crystal	symmetry	theory	remark	estimated band gap [eV]
BeS	Imm2	ML-HSE	-	4.0
RbNbBr6	F-43m, No. 216	ML-HSE	-	2.2
Cu2AlAsTe4	I-42m, No. 121	ML-GW (G0W0@r2SCAN)	-	0.5
CaCuBSe3	P2_1, No. 4	ML-HSEsol	-	2.4
C13H12ClTiSe2	P2_1, No. 4	ML-HSE	-	2.7
ZnAuLaSe3	Pma2	ML-HSE	-	1.6
Ra3Ba3Sb2N2	P63/mmc	ML-HSE	-	1.3
TmY2O3BrF2	P-3m1, No. 164	ML-HSE	4f levels left out	4.9
Rb2KZrSeClF4	Imm2, No. 44	ML-HSE	-	4.7
Cu3NiSe4	I-42m, No. 121	ML-HSE	-	0.0
BaAc2Mn2O7	I4/mmm, No. 139	ML-HSE	-	0.0
KEu3F10	Fm-3m, No. 225	ML-HSE	-	5.0
Sr8Ge3As4	Cc, No. 9	ML-HSE	-	1.0
Na2Bi(GeO3)(PO4)	P2_1/m, No. 11	ML-HSE	-	4.9
CaRhB3O7	Cmme, No. 67	ML-HSE	-	3.7
Ti2CoIrAs2	Pm, No. 6	ML-HSE	-	1.7
CaSc8SiS10	P1	ML-HSE	-	0.0
Hf8Ti2Pt3O26	P-1, No. 2	ML-HSE	-	3.4
Cu4GeP8	I4_1/a, No. 88	ML-HSE	-	1.7
Ni3Sn2S2	R-3m, No. 166	ML-HSE	-	0.0
Ba5Mn2Sn3Po5O30	P321, No. 150	ML-HSE	-	2.0
Hf7MoO16	P1, No. 1	ML-HSE	-	2.9
CuAu6Sn	P-1	ML-HSE	-	0.0
C17H20AlNS	P-1	ML-HSE	-	3.4
Ta3GaO6	P-1, No. 2	ML-HSE	-	0.1
Zn2Al5Si2As9	C222, No. 21	ML-HSE	-	1.8
RbYSe2	P6_3/mmc, No. 194	ML-HSE06+D3	-	2.9
Mg4N3	Pmmm, No. 47	ML-HSE	-	0.5
Sr3Cu2IrO9	R-3m	ML-HSE	-	0.1
Rb2PdCl2F2	Cmmm, No. 65	ML-HSE	-	3.4
Tb3IrO7	Cmcm	ML-HSE	4f levels left out	1.5
Zr3GeO8	P2_1, No. 4	ML-HSE	-	5.6